Neural-network predictions for possibly hypothetical materials (not simulated directly)

Q: What does ML-r²SCAN give for HfTi2Mo (space group Immm)?
A: The bulk modulus is 132 GPa.